Predictions of a model fitted to DFT (not simulated directly)

Task: estimate the ML-r²SCAN result for Ag2BaNi2 (space group C2/c, #15).
Answer: spectral reflectance R(λ) at 450 nm 50.9 %

Q: What does ML-r²SCAN give for HoPdIn (space group P-62m)?
A: The spectral reflectance R(λ) at 450 nm is 48.1 %.